cubic InSb(110)/monoclinic As2Se3(010) stack by ML-r2SCAN+rVV10 with HSE06 band edges -> valence offset (film less substrate) 1.09 eV
CaFe4Al (space group Cmmm, no. 65), (201) surface plane by ML-r2SCAN -> work function 3.64 eV
amorphous Te54Co46 oxide by ML-r2SCAN (remark: a learned potential made the glass) -> static dielectric constant 17.1
LaRh2AlGe (space group P4/nmm, no. 129) by ML-r2SCAN -> predicted band gap 0.00 eV
LaPd3/GaN(0001) metal-semiconductor junction by ML-r2SCAN with HSE06 band edges (remark: this method failed a lab check) -> electron barrier 0.97 eV
CuAlMoO5 (space group P4/nmm) by ML-r2SCAN -> predicted band gap 0.85 eV
monoclinic Ga2O3(100)/4H SiC(11-20) stack by ML-r2SCAN+rVV10 with HSE06 band edges -> valence offset (film less substrate) -2.73 eV
a-Se0.71Sb0.21Ga0.08 by ML-r2SCAN+rVV10 (remark: a learned potential made the glass) -> density 4.90 g/cm³
amorphous Ge0.9B0.1O1.95 on GaN by ML-r2SCAN with hybrid band edges (remark: a learned potential made the glass; this method failed a lab check) -> electron barrier 1.15 eV
a-HfSiO4/largely disordered CdTc interface by ML-r2SCAN (remark: a learned potential made the glass; this method failed a lab check) -> effective work function 4.13 eV
a-Ti0.6In0.18Al0.15Zn0.07O1.76 by ML-r2SCAN with HSE06's shift (remark: a learned potential made the glass; this method failed a lab check) -> predicted Tauc gap 4.08 eV
crystalline CdTi on amorphous ZrO2 with 7 O/nm² between them by ML-r2SCAN (remark: a learned potential made the glass) -> unrelaxed work of separation 3.66 J/m²
Sc2NbZn15Cr2Ru2 (space group F-43m, no. 216) by ML-r2SCAN -> predicted band gap 0.00 eV
FeLu on amorphous Al2O3 by ML-r2SCAN (remark: a learned potential made the glass; this method failed a lab check) -> effective work function 3.40 eV
MgSiTeO5 (space group P212121, no. 19), vacancy-mediated oxygen self-diffusion, ion charge: -2, path: the easiest by ML-HSE06 on a learned potential's paths -> migration barrier 0.70 eV
Al3Mo on amorphous HfSiO4 by ML-r2SCAN (remark: a learned potential made the glass) -> unrelaxed work of separation 1.03 J/m²
Sn2(SO4)3 (space group P-1, no. 2), substitutional bromine impurity at the oxygen site (BrO), defect formation energy minimized over growth conditions by ML-r2SCAN+rVV10 with HSE06 band edges (remark: further charges may be stable) -> formation energy with Fermi level in mid gap 2.10 eV
MnFe4Ga3 (space group I4/mmm) by ML-r2SCAN -> shear modulus 55 GPa
P63mc BeO(11-20) on Fd-3m CoAl2O4(100) by ML-r2SCAN+rVV10 with HSE06 band edges -> valence offset (film less substrate) -0.92 eV
RhTe2/1L-PbI2 contact by ML-r2SCAN+rVV10 -> unrelaxed work of separation 0.21 J/m²
Ca5Au3/Si(110) metal-semiconductor junction, with Sc segregation by ML-r2SCAN with HSE06 band edges (remark: this method failed a lab check) -> electron barrier 0.44 eV
NaCo4B4 (space group P42/n, no. 86) by ML-r2SCAN -> bulk modulus 206 GPa
CaIr3 (space group P63/mmc, no. 194), (0001) surface plane by ML-r2SCAN+rVV10 -> surface energy 1.90 J/m²
LiZr6N8 (space group Fm-3m) by ML-r2SCAN -> bulk modulus 208 GPa